Machine-learning estimates, not calculations

[ML-predicted DFT-HSE06] baddeleyite-type HfO₂, molybdenum on the hafnium site neighboring iron in an interstitial position (remark: shallow levels aren't counted): (3+/2+) defect level above the top of the valence band = 2.19 eV
[surrogate DFT-HSE06] diamond cubic Si, chlorine substitutional neighboring nickel in an interstitial position (remark: shallow levels aren't counted): (+/0) defect level above the top of the valence band = 0.82 eV
[estimated DFT-HSE06] SiC in P63mc, Co migration by the interstitial mechanism, 4H, charge 0: migration barrier = 1.34 eV
[ML-estimated DFT-HSE06] alpha-Al₂O₃ in R3̄c, No. 167, cadmium on the aluminum site neighboring hafnium on the aluminum site (remark: shallow levels aren't counted): (2+/+) defect level above the top of the valence band = 0.12 eV
[ML-DFT-HSE06] zinc-blende AlAs, copper on the aluminum site neighboring fluorine in an interstitial position: binding energy of the complex (positive if bound) for Cu_{Al}²⁻ + Fᵢ⁻ -> (Cu_{Al}–Fᵢ)³⁻ = -0.74 eV
[ML-estimated DFT-HSE06] hexagonal La2O3 in P-3m1, F on O's site next to interstitial N (remark: shallow levels aren't counted): (0/-) defect level above the top of the valence band = 4.75 eV
[estimated DFT-HSE06] ZB GaAs, copper on the gallium site neighboring oxygen in an interstitial position: binding energy of the complex (positive if bound) for EF at midgap = 0.03 eV
[ML-estimated DFT-HSE06] alpha-quartz SiO2 in P3221, Cd on Si's site next to Hf on Si's site: binding energy of the complex (positive if bound) for Cd_{Si}²⁻ + Hf_{Si}⁰ -> (Cd_{Si}–Hf_{Si})²⁻ = -0.06 eV
[ML-predicted DFT-HSE06] rutile GeO₂, arsenic on the germanium site neighboring indium on the germanium site: binding energy of the complex (positive if bound) for As_{Ge}⁺ + In_{Ge}⁰ -> (As_{Ge}–In_{Ge})⁺ = 0.29 eV
[ML-DFT-r2SCAN] TiO2 in P42/mnm, Hf migration by the interstitial mechanism, rutile, charge +2: migration barrier = 1.82 eV
[ML-estimated DFT-HSE06] HfZrO₄ in Pc, No. 7, germanium on the hafnium site neighboring manganese on the hafnium site, chemically ordered alloy (remark: shallow levels aren't counted): (3+/2+) defect level above the top of the valence band = 0.58 eV
[estimated DFT-HSE06] wurtzite GaN in P6₃mc, No. 186, sulfur on the nitrogen site neighboring a nitrogen monovacancy: binding energy of the complex (positive if bound) for S_{N}⁺ + V_{N}⁰ -> (S_{N}–V_{N})⁺ = 0.42 eV
[ML-estimated DFT-HSE06] monoclinic Ga₂O₃, molybdenum on the gallium site neighboring lithium in an interstitial position: binding energy of the complex (positive if bound) for Fermi level at the host's own trapped hole's level = -1.01 eV
[surrogate DFT-HSE06] wurtzite ZnO in P63mc, interstitial K next to interstitial Zn (remark: shallow levels aren't counted): (3+/+) defect level above the top of the valence band = 2.32 eV
[ML-estimated DFT-HSE06] ZrSiO₄ in I4₁/amd, No. 141, hafnium on the zirconium site neighboring niobium on the silicon site: binding energy of the complex (positive if bound) for Hf_{Zr}⁰ + Nb_{Si}⁻ -> (Hf_{Zr}–Nb_{Si})⁻ = 0.37 eV
[surrogate DFT-HSE06] BN in F4̄3m, No. 216, gallium on the nitrogen site neighboring a boron monovacancy (remark: shallow levels aren't counted): (+/0) defect level above the top of the valence band = 1.98 eV
[estimated DFT-HSE06] MgO in Fm3̄m, No. 225, interstitial palladium (Pdᵢ) diffusion, rock-salt, q=+1: migration barrier = 0.47 eV